These calculated values have been blurred a little, so none is exact

polar orthorhombic HfO2 [Pca21], complex of C replacing an O atom and Ta at a Hf site
functional: approximate HSE06
remark: the host may rearrange around C_O–Ta_Hf(+5)
transition level above valence band (+5/+3): 2.63 eV

α-Al2O3, Mg_Al substitutional defect as a nearest neighbour of substitutional C on the O site
functional: approximate HSE06
transition level above valence band (+2/+1): 3.1 eV